formula & space group & theory & polaronic hole mass [mₑ] \\
\hline
Ge2As6S3O9 & No. 8 & ML-r²SCAN+rVV10 and r²SCAN & 4 \\
ScGaS2 & P63/mmc & ML-r²SCAN+rVV10 and r²SCAN & 0.34 \\
ZnGa2Te3S & No. 1 & ML-DFT (r2SCAN) & 0.4 \\
K3CuGe4 & No. 59 & ML-DFT (r2SCAN) & 1.5 \\
TbLaTe3 & R3m & ML-r²SCAN+rVV10 and r²SCAN & 0.5 \\
Mn5ZrTi4O15 & Cmm2 & ML-DFT (r2SCAN) & 5 \\
CsAcSe2 & R-3m & ML-r²SCAN+rVV10 and r²SCAN & 2.0 \\
AgBeGaSe3 & No. 8 & ML-r²SCAN+rVV10 and r²SCAN & 0.8 \\
ScSeBr & No. 156 & ML-r²SCAN+rVV10 and r²SCAN & 0.9 \\
ScSeF & No. 156 & ML-r²SCAN+rVV10 and r²SCAN & 0.8 \\
Ag2InAlSeO3 & No. 1 & ML-DFT (r2SCAN) & 3.0 \\
BeCl2 & No. 156 & ML-r²SCAN+rVV10 and r²SCAN & 6 \\
La2P9O16 & I4/mmm & ML-DFT (r2SCAN) & 4 \\
Ca3FeO4F & No. 215 & ML-DFT (r2SCAN) & 17 \\
Lu2SCl4 & Pnna & ML-DFT (r2SCAN) & 4 \\
ZnGaAlTeSe3 & No. 1 & ML-r²SCAN+rVV10 and r²SCAN & 0.6 \\